Output of a DFT surrogate for real and hypothetical materials (not calculations)

crystal & symmetry & system & theory & remark & result \\
\hline
Ta0.47Al0.28La0.25O1.97 glass & - & - & ML-r2SCAN+rVV10 & a learned potential made the glass & formation energy relative to the pure elements -3.29 eV atom⁻¹ \\
tetragonal Ba3Tl6Sn3Se4S8 & I-42m, tetragonal & - & ML-r2SCAN+rVV10 & - & bulk modulus K 30.3 GPa \\
AlAsSb (Sb fraction 0.25)/SiGe (Ge fraction 0.34375) heterojunction on InP(001) & - & - & ML-HSE06 + spin-orbit coupling & this method failed a lab check & conduction-band offset (Si0.65625Ge0.34375 minus AlAs0.75Sb0.25) -0.59 eV \\
orthorhombic RaIrO3 & Pnma, orthorhombic & - & ML-HSE06 hybrid DFT & - & estimated band-gap energy 1.12 eV \\
hydrogen in copper at 500 K & - & - & ML-r2SCAN meta-GGA & - & intergranular segregation free energy -0.22 eV \\
β-(In0.125Ga0.875)2O3/β-AlIn0.5Ga0.5O3 heterojunction on β-Al1.25Ga0.75O3(001) & - & - & an ML model of a dielectric-dependent hybrid + spin-orbit coupling & this method failed a lab check & conduction-band offset (β-AlIn0.5Ga0.5O3 minus β-In0.25Ga1.75O3) 0.25 eV \\
tetragonal Zr10Co3Ru5Rh2 & I41/amd, tetragonal & - & ML-r2SCAN meta-GGA & - & E_f -0.63 eV atom⁻¹ \\
rhombohedral MgIn4P4S & R3m, rhombohedral & - & ML-r2SCAN+rVV10 & - & mean κ_lat at room temperature with no phonon–isotope scattering (r2SCAN phonon BTE) 21.4 W/(m·K) \\
H-terminated diamond(111) contacted by NiAs & - & - & ML-r2SCAN meta-GGA & - & interfacial energy -0.10 J/m2 \\
Mn6Co5Ge & Cmm2 & (110) surface & ML-r2SCAN meta-GGA & - & surface energy γ 2.15 J/m2 \\
In2AsP(001) contacted by Hf2Ga & - & - & ML-r2SCAN with HSE06 band edges & this method failed a lab check & Schottky barrier height for electrons -0.07 eV \\
tetragonal La2CuN2 & I4/mmm, tetragonal & neutral Cu vacancy, copper-rich environment & ML-r2SCAN meta-GGA & - & E_form 0.70 eV \\
BaMg5As4 & P-3m1 & - & ML-HSE06 hybrid DFT & - & ε_∞ 8.5 \\
PtGa2S4 & P4 & - & ML-r2SCAN meta-GGA & - & bulk modulus K 41.7 GPa \\
TiAl(101) on SrO(001) (rock salt structure) & - & - & ML-r2SCAN+rVV10 with HSE06 band edges & - & Schottky barrier height for electrons 1.02 eV \\
glassy La₂O₃/Al₂O₃-doped SiO₂ (8.5 mol% La₂O₃ and 4.5 mol% Al₂O₃) & - & - & ML-r2SCAN meta-GGA & a learned potential made the glass & zero-frequency dielectric constant 6.48 \\
rhombohedral Co4Ge3As & R3, rhombohedral & - & ML-r2SCAN meta-GGA & - & E_f -0.04 eV atom⁻¹ \\
orthorhombic Cs2Se3(001) slab & Cmc21, orthorhombic & - & ML-r2SCAN+rVV10 & - & surface energy γ 0.26 J/m2 \\
orthorhombic RbHoCoSe3 & Cmcm, orthorhombic & - & ML-r2SCAN+rVV10 and PBEsol+U & - & ε_∞ 6.66 \\
Pb(111) bonded to Al-ended aluminium diboride-type AlB2(0001) & - & - & ML-r2SCAN+rVV10 & this method failed a lab check & ideal work of separation (W_sep) 1.07 J/m2 \\
AlGaN2(10-10) contacted by VPd3 & - & - & ML-r2SCAN with HSE06 band edges & this method failed a lab check & Schottky barrier height for electrons 1.83 eV \\
stack of two CoNiSe4 monolayers & - & - & ML-r2SCAN+rVV10 & this method failed a lab check & interfacial work of separation 0.686 J/m2 \\
tetragonal ThSiC2 & I-42d, tetragonal & In dopant on a C site & ML-r2SCAN with HSE06 band edges & further charges may be stable & transition level ε(0/-) measured from the VBM 1.06 eV \\
rhombohedral Mg2RhB3 & R-3m, rhombohedral & - & ML-r2SCAN meta-GGA & - & ħω_p (r²SCAN) 4.45 eV \\
rhombohedral cesium strontium chloride & R-3m, rhombohedral & - & ML-r2SCAN+U+rVV10 & - & conduction-band effective mass 0.42 m_e \\
tetragonal PtMgGa & P42/mmc, tetragonal & - & ML-r2SCAN meta-GGA & - & estimated band-gap energy 0.00 eV \\
hexagonal BaNb2(10-11) slab & P63/mmc, hexagonal & - & ML-r2SCAN meta-GGA & - & E_vac − E_F 2.37 eV \\
PbCd2GeO6 & R3 & - & ML-r2SCAN, averaged at 300 K, over all directions & - & avg. m_h* 3.5 m_e \\
hexagonal titanium & P63/mmc, hexagonal & dilute S impurity & ML-r2SCAN meta-GGA & - & dissolution energy from the elemental solute -1.33 eV \\
GaAs/Ga0.125Al0.875As0.5625Sb0.4375 heterojunction on GaAs(001) & - & - & ML-HSE06 + spin-orbit coupling & this method failed a lab check & valence-band offset (GaAs minus Ga0.125Al0.875As0.5625Sb0.4375) -0.22 eV \\
K3HoSi3O9 & C2 & at 300 K & ML-r2SCAN meta-GGA & - & isotopically pure lattice thermal conductivity 1.50 W/(m·K) \\
Fr2KU4Tl7O17 & R3 & - & ML-r2SCAN meta-GGA & - & conduction-band effective mass 19.3 m_e \\